Within ML-r2SCAN meta-GGA, RhSi on β-Ga2O3(100) is found to have a specific interface energy γ_i of 1.2 J/m².

cadmium selenide (0001) with a ZrNi₂Ga overlayer was studied in ML-r2SCAN meta-GGA, where its specific interface energy γ_i equals -0.4 J/m².

Within ML-r2SCAN meta-GGA, AlGaSb₂ (110) with a BeAu overlayer is found to have a specific interface energy γ_i of 0.7 J/m².

Within ML-r2SCAN meta-GGA, 4H-SiC (0001) with a ScCu overlayer is found to have a specific interface energy γ_i of 1.0 J/m².

Within ML-r2SCAN meta-GGA, AlGaN₂ (0001) with a Zr₅Ge₃ overlayer is found to have a specific interface energy γ_i of 0.8 J/m².

Within ML-r2SCAN meta-GGA, zinc oxide (0001) with an Y₂Au overlayer is found to have a specific interface energy γ_i of -6.0 J/m².

indium arsenide (001) with a vanadium disilicide overlayer was studied in ML-r2SCAN meta-GGA, where its specific interface energy γ_i equals 1.6 J/m².

diamond (110) with a ruthenium overlayer was studied in ML-r2SCAN meta-GGA, where its specific interface energy γ_i equals 4.3 J/m².

Within ML-r2SCAN meta-GGA, Ga₂AsSb (001) with a titanium carbide overlayer is found to have a specific interface energy γ_i of 0.9 J/m².

InGaP₂ (001) with a LaNi₃ overlayer was studied in ML-r2SCAN meta-GGA, where its specific interface energy γ_i equals -1.6 J/m².

gallium nitride (0001) with a lanthanum overlayer was studied in ML-r2SCAN meta-GGA, where its specific interface energy γ_i equals -0.9 J/m².

Within ML-r2SCAN meta-GGA, ErS on Si(001), with segregated Cl is found to have a specific interface energy γ_i of 0.3 J/m².

6H-SiC (0001) with a Rh₂Si overlayer was studied in ML-r2SCAN meta-GGA, where its specific interface energy γ_i equals 1.4 J/m².

gallium antimonide (001) with a Gd₃Si₅ overlayer was studied in ML-r2SCAN meta-GGA, where its specific interface energy γ_i equals 0.2 J/m².

germanium (110) with a vanadium digermanide overlayer was studied in ML-r2SCAN meta-GGA, where its specific interface energy γ_i equals 1.1 J/m².

β-Ga₂O₃ (001) with an indium overlayer was studied in ML-r2SCAN meta-GGA, where its specific interface energy γ_i equals 0.9 J/m².